Calculated results with some random noise added

Task: estimate the approximate HSE result for the C_O–Si_Hf pair in monoclinic hafnia (P2_1/c) (remark: C_O–Si_Hf(+6) has rearranged away from the named sites; C_O–Si_Hf(+6) may not be converged; the host may rearrange around C_O(+6); C_O(+6) may not be converged).
Answer: pair binding energy ((C_O-Si_Hf)^6+ from C_O^6+ + Si_Hf^0, > 0 is attractive) 2.4 eV

Q: What does approximate HSE give for the Be_Si–N_C pair in 4H-silicon carbide (P6_3mc)?
A: The pair binding energy (neutral defects, > 0 is attractive) is 4.13 eV.